Machine-learning estimates for materials that may not exist (not calculations)

ML-r2SCAN+rVV10 with HSE06 band edges run on GeS monolayer/Ru(0001) (remark: this method failed a lab check) finished: n-type SBH = 0.87 eV
ML-r2SCAN+rVV10 with HSE06 band edges run on PtSe2 monolayer/Rh(100) (remark: this method failed a lab check) finished: n-type SBH = 1.12 eV